Neural-network predictions for known or invented materials (not calculations):

Task: estimate the ML-r²SCAN result for a dilute Cr dopant in cubic V (Im-3m).
Answer: ΔH_sol (elemental solute reference) -0.02 eV

Task: estimate the ML-HSE06 with spin–orbit coupling result for an InxGa1−xAs (x = 0.5625)/Al0.6875Ga0.3125As0.4375Sb0.5625 heterostructure, strained to GaSb (001) (remark: this method failed a lab check).
Answer: conduction band step from In0.5625Ga0.4375As to Al0.6875Ga0.3125As0.4375Sb0.5625 1.07 eV

Task: estimate the ML-HSE06 with spin–orbit coupling result for a CdS1−xTex (x = 0.875)/ZnxCd1−xTe (x = 0.1875) heterostructure, strained to CdTe (001) (remark: this method failed a lab check).
Answer: valence band step from Zn0.1875Cd0.8125Te to CdS0.125Te0.875 -0.06 eV

Task: estimate the ML-HSE06 result for NaLiScInCl6 (P-31m).
Answer: predicted band gap 3.60 eV

Q: What does ML-r²SCAN give for Ag4Au2Bi3 (C2/m)?
A: The enthalpy of formation is 0.07 eV atom⁻¹.

Task: estimate the ML-r2SCAN+rVV10 result for monolayer MoSSe (S side down) on Ga(010).
Answer: Wad (unrelaxed) 0.52 J/m^2

Q: What does ML-r2SCAN+rVV10 give for a film of rhombohedral CaCN2 (01-12) on tetragonal CuAlS2 (101) (remark: this method failed a lab check)?
A: The W_sep is 0.86 J/m^2.

Task: estimate the ML-r2SCAN with HSE06 band edges result for ZnO (000-1) with a MoPt2Si3 overlayer (remark: this method failed a lab check).
Answer: electron injection barrier 0.25 eV

Task: estimate the ML-HSE06 result for tetragonal As2CsKMg2 (P4mm).
Answer: predicted band gap 1.78 eV

Task: estimate the ML-r2SCAN with HSE06 band edges result for AlGaN2 (000-1) with a Ti3Pd5 overlayer (remark: this method failed a lab check).
Answer: electron injection barrier 1.80 eV

Q: What does ML-HSE06, on the structure from r2SCAN+U+rVV10 give for orthorhombic Cu2O3Pb (Pmmn)?
A: The ε∞ is 5.63.

Task: estimate the ML-r2SCAN+rVV10 result for a-SnO2-In2O3-SiO2 (molar ratio 61:22:17.1) (remark: a learned potential made the glass).
Answer: density (d) 6.13 g cm⁻³